{"compound": "Ag₂Cr₂ZrS₆", "space_group": "P3̄1m", "method": "ML-r2SCAN", "mean phonon frequency [1/cm]": 197}